Approximate values from a learned model for real and hypothetical materials (not first-principles results).

At the ML-r2SCAN with HSE06 band edges level, the V_S defect in Mg2GeS4 (Pnma) (under the most favorable growth conditions for the defect) (remark: further charges may be stable) shows a ΔHf (EF = E_VBM + Eg/2) of 1.5 eV. According to ML-r2SCAN+rVV10, CrSc2FeS6 (R3m) has a predicted energy band gap of 0.5 eV. According to ML-r2SCAN+rVV10, a-Ge₄₆Te₁₅Se₂₅S₁₄ (remark: a learned potential made the glass) has an E of 28 GPa. At the ML-DFT-HSE06 level, In3NbCs7As5 (P-1) shows a predicted energy band gap of 1.4 eV. At the ML-r2SCAN, quasi-harmonic to first order level, Ni6Ca3Ge2 (Im-3m) shows a mean linear thermal expansion coefficient at room temperature from r2SCAN of 15 ppm/K. According to ML-r2SCAN and HSE06, Mg4EuO(BiO3)3 (Cm) has a static dielectric constant ε0 of 21. At the ML-DFT-r2SCAN level, the (10-10) surface of Hf2SrN3 (P6_3/mmc) shows a work function of 2.5 eV. At the ML-DFT-r2SCAN level, amorphous Se0.4Ge0.34Si0.26 (remark: a learned potential made the glass) shows an εs of 13. According to ML-r2SCAN+U, the (010) surface of HgTl3I9F3 (P-1) (from the bulk band edges) has a VBM depth below vacuum of 6.3 eV. At the ML-r2SCAN+rVV10 level, Chevrel-phase Mo3Te4 (11-20) on top of YC2 (001) [I4_1/amd] (remark: this method failed a lab check) shows a work of separation per unit area of 1.1 J/m^2. At the ML model of a learned potential level, amorphous Ge0.37Se0.36As0.27 shows a density (d) of 4.6 g/cc. According to ML-RPBE, the (111) surface of ScAl (Fm-3m) has a RPBE-calculated hydrogen adsorption energy ΔE_H* of -0.7 eV.